{"formula": "RbYS₂", "sg": "#166", "case": "H interstitial, in the growth environment that most promotes this defect", "xc": "ML-r2SCAN+rVV10 with HSE06 band edges", "remark": "further charges may be stable", "energy of formation for net charge +1 with the electron chemical potential at the VBM [eV]": 0.00}
{"formula": "ordered Mg₀.₇₅Hg₀.₂₅Se", "sg": "#215", "case": "La on the Hg site, in the growth environment that most promotes this defect", "xc": "ML-r2SCAN with HSE06 band edges", "remark": "further charges may be stable", "energy of formation for net charge +1 with the electron chemical potential at the VBM [eV]": 0.11}
{"formula": "Cs₂NaErCl₆", "sg": "#225", "case": "Hf on the Er site, in the growth environment that most promotes this defect", "xc": "ML-r2SCAN+rVV10 with HSE06 band edges", "remark": "further charges may be stable", "energy of formation for net charge +1 with the electron chemical potential at the VBM [eV]": -4.32}
{"formula": "BaNd2O4", "sg": "C2/m", "case": "Zr on Nd's site, in the growth that favours it most", "xc": "ML-r2SCAN+rVV10 with HSE06 band edges", "remark": "further charges may be stable", "energy of formation for net charge +1 with the electron chemical potential at the VBM [eV]": -2.97}
{"formula": "CaZn₂Sb₂", "sg": "#164", "case": "Fe on the Zn site, in the growth environment that most promotes this defect", "xc": "ML-r2SCAN+rVV10 with HSE06 band edges", "remark": "further charges may be stable", "energy of formation for net charge +1 with the electron chemical potential at the VBM [eV]": 0.88}
{"formula": "ordered Cd₀.₂Zn₀.₈Te₀.₈S₀.₂", "sg": "#44", "case": "missing S atom, in the growth environment that most promotes this defect", "xc": "ML-r2SCAN+rVV10 with HSE06 band edges", "remark": "further charges may be stable", "energy of formation for net charge +1 with the electron chemical potential at the VBM [eV]": 1.22}
{"formula": "La2Cu2O2TeS", "sg": "P4mm", "case": "interstitial H, in the growth that favours it most", "xc": "ML-r2SCAN with HSE06 band edges", "remark": "further charges may be stable", "energy of formation for net charge +1 with the electron chemical potential at the VBM [eV]": 1.14}
{"formula": "GeS₂", "sg": "#166", "case": "H interstitial, in the growth environment that most promotes this defect", "xc": "ML-r2SCAN+rVV10 with HSE06 band edges", "remark": "further charges may be stable", "energy of formation for net charge +1 with the electron chemical potential at the VBM [eV]": -0.23}
{"formula": "ZnSnF₆", "sg": "#148", "case": "Cu interstitial, in the growth environment that most promotes this defect", "xc": "ML-r2SCAN with HSE06 band edges", "remark": "further charges may be stable", "energy of formation for net charge +1 with the electron chemical potential at the VBM [eV]": -2.52}
{"formula": "Al2GeO4F2", "sg": "Pnma", "case": "interstitial H, in the growth that favours it most", "xc": "ML-r2SCAN with HSE06 band edges", "remark": "further charges may be stable", "energy of formation for net charge +1 with the electron chemical potential at the VBM [eV]": -2.18}
{"formula": "La3Au3Bi4", "sg": "I-43d", "case": "interstitial Bi, in the growth that favours it most", "xc": "ML-r2SCAN+rVV10 with HSE06 band edges", "remark": "further charges may be stable", "energy of formation for net charge +1 with the electron chemical potential at the VBM [eV]": 2.70}
{"formula": "BiSb3Te6", "sg": "Cm", "case": "interstitial H, in the growth that favours it most", "xc": "ML-r2SCAN+rVV10 with HSE06 band edges", "remark": "further charges may be stable", "energy of formation for net charge +1 with the electron chemical potential at the VBM [eV]": 1.37}